Estimates for ideal, clean interfaces

Li(110)/NbN(110)
functional: surrogate r2SCAN+rVV10
remark: this method has passed no lab check, and failed one on pairs that react
work of separation: 2.5 J/m^2

tetragonal Sn(110) deposited on hexagonal Ru(10-10)
functional: surrogate r2SCAN+rVV10
work of separation: 3.5 J/m^2

cubic ScB12(100) deposited on orthorhombic BiVO4(010)
functional: surrogate r2SCAN+rVV10
remark: this method failed a lab check: work of separation
work of separation: 1.8 J/m^2

cubic KH(110) deposited on orthorhombic InGaN2(110) [wurtzite (10-10)]
functional: surrogate r2SCAN+rVV10
work of separation: 1.4 J/m^2

tetragonal NbTe4(100) deposited on cubic NbIr3(110)
functional: surrogate r2SCAN+rVV10
work of separation: 2.3 J/m^2

cubic Au(100) deposited on cubic TiIr3(110)
functional: surrogate r2SCAN+rVV10
work of separation: 3.6 J/m^2

Bi(0001) on MoC(10−11) (tungsten carbide structure)
functional: surrogate r2SCAN+rVV10
remark: this method has passed no lab check, and failed one on pairs that react
work of separation: 1.3 J/m^2

monoclinic Ni3Sn4(100) deposited on cubic Th(100)
functional: surrogate r2SCAN+rVV10
work of separation: 3.4 J/m^2

cubic HfRu(110) deposited on orthorhombic Hf3AlN(010)
functional: surrogate r2SCAN+rVV10
work of separation: 4.7 J/m^2

K(110)/B-terminated TaB2(0001)
functional: surrogate r2SCAN+rVV10
remark: this method has passed no lab check, and failed one on pairs that react
work of separation: 1.4 J/m^2

hexagonal NiSb(0001) deposited on monoclinic Sc2Si2O7(110)
functional: surrogate r2SCAN+rVV10
remark: this method failed a lab check: work of separation
work of separation: 1.5 J/m^2

hexagonal Pd2Si(11-21) deposited on tetragonal KAgO(101)
functional: surrogate r2SCAN+rVV10
remark: this method failed a lab check: work of separation
work of separation: 1.4 J/m^2